A fitted model's guesses for possibly hypothetical materials

Crystal  Space group  Theory  Bulk over shear modulus
Ca4Pd2Mn  Cc, monoclinic  ML-r²SCAN  2.25
LaInGeS4  P21, monoclinic  ML-r2SCAN+rVV10  1.74
TiIrSe4  Pmn21, orthorhombic  ML-r2SCAN+rVV10  2.21
Co2Sb2Ru  I4/mmm, tetragonal  ML-r²SCAN  2.10
CrSeS  C2/m, monoclinic  ML-r2SCAN+rVV10  2.37
La2Pd4Ga3Sn  P-4m2, tetragonal  ML-r²SCAN  5.36
HfReSn  P-62m, hexagonal  ML-r²SCAN  2.03
Mg5AgZn3  P-62m, hexagonal  ML-r²SCAN  1.84